Importantly, the ML-estimated bandgap of Sr0.8Eu0.2ZnSnS4 is 2.85 electron volts. Importantly, the ML-estimated bandgap of Ba5In4Br0.05Te3.95S7 is 2.57 electron volts. Importantly, the ML-estimated bandgap of PrAsSe4 is 2.30 electron volts. Importantly, the ML-estimated bandgap of Cd0.03Cu0.97O4W is 2.17 electron volts. Importantly, the ML-estimated bandgap of Sr3TmScS6 [R-3c] is 2.47 electron volts. Importantly, the ML-estimated bandgap of Al0.1In0.9As is 0.37 electron volts. Importantly, the ML-estimated bandgap of Ga3K4S17Sb9 is 2.01 electron volts. Importantly, the ML-estimated bandgap of Ba3CaVSbO9 is 4.16 electron volts. Importantly, the ML-estimated bandgap of Li8N2O is 3.01 electron volts. Importantly, the ML-estimated bandgap of Sn2SbN2Cl3 is 2.23 electron volts. Importantly, the ML-estimated bandgap of Ba3Co2Mg4P6 is 0.79 electron volts. Importantly, the ML-estimated bandgap of ClHg3InS4 is 1.91 electron volts.